Surrogate-model predictions

[estimated HSE06] 4H-SiC (P63mc), Ga on Si's site next to interstitial N (remark: shallow levels aren't counted): transition level above valence band (0/-1) = 1.75 eV
[ML-predicted HSE06] HfO2 (Pca21), Lu on Hf's site next to Nb on Hf's site (remark: shallow levels aren't counted): transition level above valence band (-2/-3) = 5.71 eV